According to ML-r2SCAN with HSE06 band edges, the Ta$_{Sn}$ defect in Al$_2$SnB$_2$O$_6$F$_2$ (I4$_1$/amd, no. 141) (remark: further charges may be stable) has a (+/0) donor level above the valence band of 3.30 eV. According to ML-r2SCAN, amorphous Te75Y25 oxide (remark: a learned potential made the glass) has an estimated energy gap including band tails of 2.60 eV. According to ML-HSE06, the v$_{Ag}$ defect in Al$_2$NiAgTe$_4$ (I-4, no. 82) (remark: further charges may be stable) has a (0/−) acceptor level above the valence band of 0.13 eV. According to ML-r2SCAN+rVV10, a (001) slab of ScAgSe (Pmn2$_1$, no. 31) has a surface energy σ of 0.75 J/m². According to ML-r2SCAN, YRh$_5$ on a GaP(110) substrate has a specific interface energy γ$_i$ of -1.14 J/m². According to ML-r2SCAN, a (100) slab of AlS$_7$ (Fm-3m, no. 225) has a surface energy σ of 0.04 J/m². According to ML-r2SCAN+D3, amorphous GaGeSe (atomic ratio Ga:Ge:Se = 9:9:82) (remark: a learned potential made the glass) has a formation energy of -0.11 eV atom⁻¹. According to ML-r2SCAN+rVV10, amorphous Ge:H (44 at.% Ge and 56 at.% H, density 1.704 g/cm³) (remark: a learned potential made the glass) has a formation energy of 0.19 eV atom⁻¹. According to ML-r2SCAN with HSE06 band edges, YIn on InP(110) (remark: this method failed a lab check) has an n-type barrier height of 0.12 eV. According to ML-r2SCAN, a dilute Ti solute in tantalum metal (Im-3m, no. 229) has a dissolution energy from the elemental solute of 0.30 eV. According to ML-r2SCAN, In$_2$Mg$_6$Sr (P4/mmm, no. 123) has a bulk modulus B of 38.2 GPa. At the ML-r2SCAN+U+rVV10 level, the (010) surface plane of Rb2MoBr5Cl (Fmm2, No. 42) shows a surface energy σ of 0.20 J/m². According to ML-r2SCAN+rVV10, RuCa$_3$Te$_2$ (C2/m, no. 12) has a formation energy per atom of -1.06 eV atom⁻¹. At the ML-r2SCAN+rVV10 level, the (001) surface of Ca3Zn2Bi4 (C2/m) shows a work function Φ of 4.12 eV. At the ML-r2SCAN level, amorphous Ti$_{30.2}$Al$_{3.7}$O$_{66}$ (remark: a learned potential made the glass) shows a dielectric constant κ (static) of 28.5. According to ML-r2SCAN, crystalline BaHf/a-ZrO$_2$ (remark: a learned potential made the glass; this method failed a lab check) has a gate electrode EWF of 3.50 eV. According to ML-r2SCAN+rVV10, PbLi$_2$TeO$_6$ (P312, no. 149) has an estimated energy gap of 1.92 eV. According to ML-r2SCAN, the (111) surface of YZnIr (Fmmm) has a work function Φ of 3.40 eV. At the ML-r2SCAN level, ScTl$_3$Na$_4$O$_8$ (R-3m, no. 166) shows an effective mass (holes) of 2.42 m_0. At the ML-r2SCAN level, a (11-20) slab of Ir$_4$Mn$_3$ (R-3, no. 148) shows a work function Φ of 4.46 eV. At the ML-r2SCAN+rVV10 level, a (0001) slab of Zr$_2$SiTe (P6$_3$/mmc, no. 194) shows a work function Φ of 4.86 eV. According to ML-r2SCAN, crystalline Hf$_3$AlN$_4$/a-Al$_2$O$_3$ (remark: a learned potential made the glass) has an unrelaxed W$_{sep}$ of 1.60 J/m². At the ML-r2SCAN+rVV10 level, a film of NiAl(110) on MoC(10−10) (remark: this method failed a lab check) shows a work of separation of 3.87 J/m². According to ML-r2SCAN, a (011) slab of AgTlGeSe$_3$ (Fddd, no. 70) has an ionization potential (IP) of 5.03 eV.